crystal; space group; system; theory; remark; (+1/0) defect level above the top of the valence band [eV]
scheelite LaNbO₄; -; F_O defect; ML-HSE06; further charges may be stable; 4.38
ordered InAs₀.₈₇₅P₀.₁₂₅; F4̄3m, no. 216; Ge_P defect; ML-DD-RSH-CAM; further charges may be stable; 0.01
Li2Te2O5; Pbcn; F on O's site; ML-r2SCAN with HSE06 band edges; further charges may be stable; 2.50
ZnTa₂O₆; P4₂/mnm, no. 136; Br_O defect; ML-r2SCAN with HSE06 band edges; further charges may be stable; 3.91
TiZrO4; P21; interstitial Ti; ML-r2SCAN with HSE06 band edges; further charges may be stable; 3.85
CaInAsS; F4̄3m, no. 216; V_In defect; ML-HSE06; further charges may be stable; 0.62
ZnIn₂SnP₄; I4̄2m, no. 121; vanadium atom occupying a Zn lattice site; ML-HSE06; further charges may be stable; 0.92
CoAs₃; Im3̄, no. 204; Hᵢ defect; ML-HSE06; further charges may be stable; 0.13